According to ML-r2SCAN+U, V7Bi4PdSe4O24 (No. 6) has a bulk modulus of 57 GPa. At the ML-r2SCAN with hybrid band edges level, amorphous Ta2Si2O9 on GaP (remark: a learned potential made the glass; this method failed a lab check) shows an electron barrier of 1.2 eV. At the ML-DFT-r2SCAN level, a (100) slab of indium gallium oxide InGaO3 (No. 12) shows an ionization energy of 6.9 eV. At the ML-HSE06 with spin–orbit coupling level, In0.125Ga0.875Sb/InAs0.375P0.375Sb0.25 on InAs(110) (remark: this method failed a lab check) shows an electron barrier from the first layer into the second of -0.7 eV. According to ML-DFT-HSE06, In on Cd's site in HgCdTe2 (P3m1) (remark: further charges may be stable) has a transition level above valence band (+1/0) of 0.6 eV. At the ML-DFT-r2SCAN level, intermetallic Ti2V2Al3 (No. 65) shows a shear modulus of 75 GPa. At the ML-DFT-r2SCAN level, intermetallic LaTmIn6 (No. 123) shows a bulk modulus of 58 GPa. At the ML-r2SCAN+rVV10 with HSE06 band edges level, P-4m2 InGaP2(100) [zincblende (110)] on R-3m GeSb2Te4(0001) shows a valence offset (film less substrate) of -0.4 eV. According to ML-r2SCAN+rVV10, the paratellurite-type TeO2(101)–CoAl(110) interface (remark: this method failed a lab check) has a work of separation of 1.5 J/m². At the ML-r2SCAN with HSE06's shift level, amorphous As21Sb21Se58 (remark: a learned potential made the glass; this method failed a lab check) shows a predicted Tauc gap of 1.4 eV. According to ML-r2SCAN+rVV10, F-43m YNiBi(110) on Cc Cu2SnS3(010) (remark: this method failed a lab check) has a work of separation of 1.6 J/m². According to ML-r2SCAN with HSE06 band edges, N on O's site in Hf(SO3)2 (P21/c) (in the growth that favours it most) (remark: further charges may be stable) has a formation energy with Fermi level in mid gap of 2.8 eV. According to ML-r2SCAN+rVV10, RbB5O6(OH)4·2H2O (Aea2) has a mean electron effective mass of 0.6 m_e. According to ML-DFT-r2SCAN, intermetallic Co3ZnAl4(100) surface (No. 123) has a work function of 4.2 eV. According to ML-HSE06+D3, W4Mo5Te6O36 (No. 143) has a predicted band gap of 2.2 eV. According to ML-DFT-r2SCAN, intermetallic Ga5Zn2Sn(001) surface (No. 139) has a work function of 4.3 eV. At the ML-r2SCAN+rVV10 level, Ta4GeTe (No. 129) shows a predicted band gap of 0.0 eV. According to ML-DFT-r2SCAN, intermetallic TiCoPt (No. 1) has a shear modulus of 75 GPa. At the ML-r2SCAN with HSE06 band edges level, W2B deposited on Ge(001) (remark: this method failed a lab check) shows an electron barrier of 0.6 eV. At the ML-r2SCAN and r2SCAN+rVV10 level, ZnV2O2F8 (R3) shows a static dielectric constant of 5.6. According to ML-r2SCAN+rVV10, the C(001) (diamond type)–Pd(111) interface (remark: this method failed a lab check) has a work of separation of 3.6 J/m². According to ML-r2SCAN+U, the calcium manganese zinc fluoride Ca2Mn2ZnF10 (No. 113) has a shear modulus of 28 GPa. According to ML-HSE06 with spin–orbit coupling, the CdS0.0625Se0.3125Te0.625–Hg0.0625Cd0.4375Mg0.5Te heterointerface, coherently strained to (001)-oriented CdTe (remark: this method failed a lab check) has an electron barrier from the first layer into the second of 0.7 eV. According to ML-DFT-HSE06, a (001) slab of silver magnesium aluminum selenide AgMg2AlSe4 (No. 121) (from the bulk band edges) has an ionization energy of 7.7 eV. At the ML-DFT-r2SCAN level, a-Al0.52Bi0.39Si0.09O1.14N0.27 (remark: a learned potential made the glass) shows a static dielectric constant of 15. At the ML-DFT-r2SCAN level, BaCu2SiSeS3 (No. 1) (at 300 K) shows an isotopically pure lattice thermal conductivity of 0.9 W/(m K). According to ML-DFT-r2SCAN, NbSe(VSe4) (No. 85) (remark: without LO-TO splitting) has a highest zone-center phonon frequency of 349 cm-1. At the ML-r2SCAN+rVV10 level, a (100) slab of barium cerium protactinium sulfide Ba2CePaS6 (No. 14) shows an ionization energy of 4.0 eV. At the ML-DFT-r2SCAN level, BaKIrF6 (P-31c) shows a mean electron effective mass of 7 m_e. At the ML-DFT-r2SCAN level, a-SiO2–La2O3–Al2O3 (72.6 mol% SiO2, 21 mol% La2O3, 6.4 mol% Al2O3) (remark: a learned potential made the glass) shows a formation energy of -3.2 eV/atom. At the ML-DFT-r2SCAN level, crystalline Nb3MoC4 on amorphous HfO2 with 7 O/nm² between them (remark: a learned potential made the glass) shows a unrelaxed work of separation of 2.5 J/m². At the ML-DFT-r2SCAN level, Rb2MoO4 (Pnma) shows a mean electron effective mass of 5 m_e.